Q: What does ML-r2SCAN meta-GGA give for ThSc6Ru8Pb (Ibam, no. 72)?
A: The lowest plasmon frequency is 12.3 eV.

Q: What does ML-r2SCAN meta-GGA give for La3ZnGa2 (Cmmm)?
A: The lowest plasmon frequency is 12.1 eV.

Q: What does ML-r2SCAN meta-GGA give for Hf22Ni3Ge2P8 (Cmmm, no. 65)?
A: The lowest plasmon frequency is 19.3 eV.

Task: estimate the ML-r2SCAN+rVV10 result for Sr3Sc2SnP4 (I-4m2, no. 119).
Answer: lowest plasmon frequency 13.6 eV

Q: What does ML-r2SCAN meta-GGA give for Sr2WPd2 (C2/m)?
A: The lowest plasmon frequency is 8.9 eV.

Q: What does ML-r2SCAN meta-GGA give for Cu3Au2Ga (Cmmm)?
A: The lowest plasmon frequency is 12.9 eV.

Q: What does ML-r2SCAN meta-GGA give for Hf6Mg2B (Fm-3m, no. 225)?
A: The lowest plasmon frequency is 15.8 eV.

Task: estimate the ML-r2SCAN meta-GGA result for CaIr6Ga2 (C2/m).
Answer: lowest plasmon frequency 17.4 eV

Task: estimate the ML-r2SCAN meta-GGA result for La4PdAu3 (P4mm).
Answer: lowest plasmon frequency 11.0 eV

Task: estimate the ML-r2SCAN meta-GGA result for Sb8P3Te4S (R-3m).
Answer: lowest plasmon frequency 15.6 eV

Task: estimate the ML-r2SCAN meta-GGA result for Ag9Fe9S16 (P-42m, no. 111).
Answer: lowest plasmon frequency 14.2 eV

Q: What does ML-r2SCAN+rVV10 give for Ra7Sb3O2 (I4/mmm, no. 139)?
A: The lowest plasmon frequency is 1.7 eV.

Task: estimate the ML-r2SCAN meta-GGA result for Ta2RuPd6 (C2/m, no. 12).
Answer: lowest plasmon frequency 9.9 eV

Task: estimate the ML-r2SCAN+rVV10 result for InTiSe2 (R-3m, no. 166).
Answer: lowest plasmon frequency 12.0 eV

Q: What does ML-r2SCAN meta-GGA give for Ca6Ni2Au (Pm-3m, no. 221)?
A: The lowest plasmon frequency is 8.2 eV.

Q: What does ML-r2SCAN meta-GGA give for Sr3Lu16In36Ga12Bi (Cmcm, no. 63)?
A: The lowest plasmon frequency is 12.5 eV.

Task: estimate the ML-r2SCAN meta-GGA result for Sr8Pt2In3 (Cmmm).
Answer: lowest plasmon frequency 9.2 eV

Q: What does ML-r2SCAN meta-GGA give for Rh2TiIn (Fm-3m, no. 225)?
A: The lowest plasmon frequency is 13.1 eV.

Task: estimate the ML-r2SCAN meta-GGA result for Y2Ga6H (P-3m1, no. 164).
Answer: lowest plasmon frequency 14.3 eV

Q: What does ML-r2SCAN meta-GGA give for Cu7IrRu8 (P4/mmm, no. 123)?
A: The lowest plasmon frequency is 12.3 eV.

Task: estimate the ML-r2SCAN+U result for Sr2CaOsO6 (I4/m, no. 87).
Answer: lowest plasmon frequency 0.8 eV

Q: What does ML-r2SCAN meta-GGA give for Li6Ti2As4Au15 (P4mm, no. 99)?
A: The lowest plasmon frequency is 11.9 eV.

Task: estimate the ML-r2SCAN meta-GGA result for Hf3Mn6PoPt3C2 (Cmmm).
Answer: lowest plasmon frequency 16.0 eV

Q: What does ML-r2SCAN meta-GGA give for Nb2FeIr6 (C222, no. 21)?
A: The lowest plasmon frequency is 14.9 eV.

Task: estimate the ML-r2SCAN meta-GGA result for V8C2N (C2/m, no. 12).
Answer: lowest plasmon frequency 16.6 eV

Q: What does ML-r2SCAN meta-GGA give for Ba3Pd8Sn (R3m, no. 160)?
A: The lowest plasmon frequency is 9.7 eV.

Task: estimate the ML-r2SCAN meta-GGA result for Y6RhP2S3 (C2/m).
Answer: lowest plasmon frequency 16.2 eV

Q: What does ML-r2SCAN meta-GGA give for La3Hf2TaN6 (C2/m, no. 12)?
A: The lowest plasmon frequency is 5.3 eV.

Q: What does ML-r2SCAN meta-GGA give for VRh2Al (Pmmn)?
A: The lowest plasmon frequency is 17.1 eV.

Task: estimate the ML-r2SCAN meta-GGA result for Be4Al2Zn5PIr12 (Immm, no. 71).
Answer: lowest plasmon frequency 21.7 eV

Task: estimate the ML-r2SCAN meta-GGA result for W5Au (Cmmm, no. 65).
Answer: lowest plasmon frequency 17.7 eV

Task: estimate the ML-r2SCAN meta-GGA result for Hf18Ti12Sn10Pd5 (P-62m, no. 189).
Answer: lowest plasmon frequency 16.6 eV